According to ML-r²SCAN+rVV10, amorphous Sn0.47Ga0.36In0.17O1.73 (remark: a learned potential made the glass) has a Young modulus of 126 GPa.